Machine-learning estimates, not calculations

Crystal  Symmetry  System  Theory  Remark  Result
wurtzite AlN  -  single Cd atom replacing Al directly beside the C_N substitutional defect  ML-estimated HSE06  shallow levels aren't counted  transition level above valence band (-1/-2) 3.02 eV
theta-Al2O3  C2/m  Ta on Al's site next to interstitial K  ML-predicted HSE06  shallow levels aren't counted  energy of the 0/-1 transition above the valence band top 5.75 eV
4H-SiC  P63mc  first-neighbour pair formed by substitutional Be on the C site and one P atom in place of a host C atom  ML-HSE06  -  pair binding energy (Be_C(-1) + P_C(+1) → Be_C–P_C(0)) 0.69 eV